Output of a DFT surrogate for materials that may not exist (not simulated directly).

CaGa3Cu5GeAu3 in #65 by ML-DFT-r2SCAN -> vF,rms 8.0 ×10⁵ m/s